Surrogate-model predictions

CdTe (cadmium telluride), complex of a vanadium interstitial and niobium on the cadmium site
functional: surrogate HSE
remark: shallow levels aren't counted
E(3+/2+) - E_VBM: 0.09 eV

A-type lanthanum oxide, Fe(i)–Ti(La) complex
functional: surrogate HSE
remark: shallow levels aren't counted
E(1-/3-) - E_VBM: 5.22 eV

h-boron nitride, Na(B)–Hf(B) complex
functional: surrogate HSE
remark: shallow levels aren't counted
E(1+/0) - E_VBM: 1.54 eV

Si (silicon), complex of a vanadium interstitial and a hydrogen interstitial
functional: ML-predicted HSE
remark: shallow levels aren't counted
E(1+/0) - E_VBM: 0.65 eV

4H-SiC (space group P63mc), Sc on Si's site next to interstitial Si
functional: surrogate HSE
remark: shallow levels aren't counted
E(0/1-) - E_VBM: 2.58 eV

AlN (aluminum nitride), Sn(Al)–Nb(Al) complex
functional: ML-estimated HSE
remark: shallow levels aren't counted
E(3+/2+) - E_VBM: 2.42 eV

CuAu-I ordered In0.5Ga0.5As (space group No. 115), Sc(Ga)–Ag(Ga) complex, ordered alloy
functional: surrogate HSE
remark: shallow levels aren't counted
E(0/1-) - E_VBM: 0.13 eV

GaN (gallium nitride), Li(i)–Ga(i) complex
functional: ML-HSE
remark: shallow levels aren't counted
E(4+/2+) - E_VBM: 1.54 eV